Estimates, from a fitted model

For each compound: ML-estimated Knoop hardness [GPa]; ML-estimated energy of formation [eV atom⁻¹]
Ti4SiN4 13.2 -1.57
Ti0.81Hf0.19C 28.0 -0.97
RhN (rhodium mononitride) 13.7 0.08
GePS (space group P21/c) 2.31 -0.30
Y0.94Tb0.06H1.9 3.58 -0.78
Hf5AlGe3 7.5 -0.73
Ti2CSe 7.0 -1.21
CoFePd 2.47 -0.10
LaSiAg (space group P4/nmm) 3.45 -0.59
Li0.98Ni0.02Si 4.29 -0.20
Li2Al2O5 7.3 -2.81
NiS1.82Se0.18 6.8 -0.42
Ni0.87Mn0.13 1.68 -0.10
Be0.5Zn0.5O 8.7 -2.45
NiGeO3 9.3 -1.72
Ti2BS 10.6 -1.25
Yb3GdZrTiAg3 1.81 -0.22
YbLi2Sn 2.09 -0.58
NdZr4Ni 3.70 -0.23
LaScSi 3.73 -0.74
LaZn0.57Mg0.03Sb2 3.07 -0.90
CeGa6TiBrO13 9.2 -2.50
Li0.12Hg0.88 (space group Pm-3m) 0.498 -0.15
Pd6Si2O 4.98 -0.76